Surrogate-model predictions

I4/mcm Ta2Si(112) on P63/mmc Mg(10-11) by ML-predicted r2SCAN+rVV10 => work of separation 2.4 J/m^2
Pd₂Si (112̄1) grown on Cu₂GeTe₃ (121) by ML-predicted r2SCAN+rVV10 => work of separation 1.5 J/m^2
P63/mmc Sr(10-10) on Fm-3m Pt(111) by ML-predicted r2SCAN+rVV10 => work of separation 3.3 J/m^2
TiAlN₂ (001) [rock salt (100)] grown on Ta₂B (001) by ML-predicted r2SCAN+rVV10 => work of separation 4.1 J/m^2